Machine-learning estimates, not calculations

When cubic ZrIr$_3$(100) grown on hexagonal Pt$_2$Si$_3$(10$\bar{1}$0) is calculated with ML-r2SCAN+rVV10, the work of separation is 4.7 J/m².

When monoclinic TiO(001) grown on fcc Au(111) is calculated with ML-r2SCAN+rVV10, the work of separation is 2.34 J/m².

When hcp Lu(0001) grown on hexagonal PbI$_2$(0001) is calculated with ML-r2SCAN+rVV10 (remark: this method failed a lab check: work of separation), the work of separation is 1.22 J/m².

When rock-salt GdSb(100) grown on tetragonal Ba$_3$SiO$_5$(001) is calculated with ML-r2SCAN+rVV10 (remark: this method failed a lab check: work of separation), the work of separation is 0.81 J/m².

When rhombohedral LiPb(10$\bar{1}$1) grown on cubic HoTl(111) is calculated with ML-r2SCAN+rVV10, the work of separation is 1.5 J/m².

We ran ML-r2SCAN+rVV10 on Pm-3m MgAu(100) on Fm-3m Pd(111) and found that its work of separation is 3.52 J/m².

When FeB-type ZrGe(110) grown on tetragonal MgAs$_4$(101) is calculated with ML-r2SCAN+rVV10 (remark: this method failed a lab check: work of separation), the work of separation is 1.32 J/m².

When L21 Co$_2$FeAl(100) grown on trigonal Nd$_2$O$_2$Se(01$\bar{1}$1) is calculated with ML-r2SCAN+rVV10 (remark: this method failed a lab check: work of separation), the work of separation is 1.8 J/m².

When Pm-3n W(100) on P63/mmc Tb(10-10) is calculated with ML-r2SCAN+rVV10, the work of separation is 3.94 J/m².

We ran ML-r2SCAN+rVV10 on cubic Ir(111) grown on cubic BAs(110) (remark: this method failed a lab check: work of separation) and found that its work of separation is 3.34 J/m².

We ran ML-r2SCAN+rVV10 on cubic PbTe(100) grown on cubic RuSi(100) and found that its work of separation is 1.57 J/m².

We ran ML-r2SCAN+rVV10 on CsCl-type PrHg(110) grown on α-Ga(001) and found that its work of separation is 1.92 J/m².

We ran ML-r2SCAN+rVV10 on hexagonal Zr$_5$Si$_3$(0001) grown on orthorhombic RuB$_2$(100) and found that its work of separation is 3.76 J/m².

We ran ML-r2SCAN+rVV10 on cubic InP(110) grown on orthorhombic InS(010) and found that its work of separation is 1 J/m².

We ran ML-r2SCAN+rVV10 on face-centered cubic Ag(100) grown on β-PbF$_2$(110) (remark: this method failed a lab check: work of separation) and found that its work of separation is 0.53 J/m².

When Pnma BaI2(001) on P63mc AlN(0001)B is calculated with ML-r2SCAN+rVV10, the work of separation is 0.81 J/m².

We ran ML-r2SCAN+rVV10 on tetragonal Hf$_3$Ge(100) grown on trigonal BaSb$_2$O$_6$(10$\bar{1}$2) (remark: this method failed a lab check: work of separation) and found that its work of separation is 3.74 J/m².

We ran ML-r2SCAN+rVV10 on orthorhombic Hf$_3$AlN(001) grown on rhombohedral Zr$_3$O(11$\bar{2}$3) and found that its work of separation is 4.05 J/m².

We ran ML-r2SCAN+rVV10 on the Pd(111)/N-terminated tungsten carbide-structured TaN(10$\bar{1}$2) interface (remark: this method has passed no lab check, and failed one on pairs that react) and found that its work of separation is 2.41 J/m².

We ran ML-r2SCAN+rVV10 on perovskite NdScO$_3$(101) grown on rock-salt LiF(100) and found that its work of separation is 0.96 J/m².

When the HfS3(001)/Cs2PtCl6(110) interface is calculated with ML-r2SCAN+rVV10, the work of separation is 0.17 J/m².

When monoclinic V$_2$O$_5$(001) grown on rhombohedral Ga$_2$O$_3$(01$\bar{1}$2) is calculated with ML-r2SCAN+rVV10, the work of separation is 0.23 J/m².

We ran ML-r2SCAN+rVV10 on WC-type ZrTe(11$\bar{2}$0) grown on cubic ScPt(110) and found that its work of separation is 1.8 J/m².

We ran ML-r2SCAN+rVV10 on orthorhombic Sb$_2$S$_3$(101) grown on trigonal CaI$_2$(0001) and found that its work of separation is 0.16 J/m².